# Values estimated by a neural network for real and hypothetical materials

With ML-r2SCAN+rVV10, we obtain for amorphous Ge0.04Si0.03Se0.81S0.12 (remark: a learned potential made the glass) a Young's modulus of 11 GPa.

With ML-r2SCAN+rVV10, we obtain for amorphous B40Co23Ti19Al18 oxide (remark: a learned potential made the glass) a Young's modulus of 81 GPa.

Calculations on amorphous Fe0.58Si0.18P0.24 with ML-DFT (r2SCAN) (remark: a learned potential made the glass; the modulus is about 15% above a fully relaxed glass's) yield a Young's modulus of 165 GPa.

With ML-r2SCAN+rVV10, we obtain for amorphous Sc0.45As0.19Te0.36 (remark: a learned potential made the glass) a Young's modulus of 50 GPa.

Calculations on amorphous Si–B–N (10 at.% Si, 21 at.% B and 69 at.% N) with ML-DFT (r2SCAN) (remark: a learned potential made the glass; the modulus is about 15% above a fully relaxed glass's) yield a Young's modulus of 159 GPa.

With ML-r2SCAN+rVV10, we obtain for amorphous W0.2Si0.31C0.19N0.3 (2.899 g/cm3) (remark: a learned potential made the glass) a Young's modulus of 265 GPa.

Calculations on amorphous Nb0.2Sb0.09Te0.58S0.13 with ML-r2SCAN+rVV10 (remark: a learned potential made the glass) yield a Young's modulus of 26 GPa.

With ML-DFT (r2SCAN), we obtain for amorphous Fe0.35Co0.32Ta0.11B0.22 (remark: a learned potential made the glass; the modulus is about 15% above a fully relaxed glass's) a Young's modulus of 187 GPa.

Calculations on amorphous Co54Ga34Cu12 oxide with ML-r2SCAN+rVV10 (remark: a learned potential made the glass) yield a Young's modulus of 103 GPa.

Calculations on amorphous SiMgOxNy (Si:Mg = 73:27, O:N = 85:15) with ML-r2SCAN+rVV10 (remark: a learned potential made the glass) yield a Young's modulus of 100 GPa.

Calculations on amorphous Hf0.37La0.24Lu0.2Al0.19O1.685 with ML-r2SCAN+rVV10 (remark: a learned potential made the glass) yield a Young's modulus of 116 GPa.

With ML-DFT (r2SCAN), we obtain for amorphous Fe0.55Co0.13B0.32 (remark: a learned potential made the glass; the modulus is about 15% above a fully relaxed glass's) a Young's modulus of 208 GPa.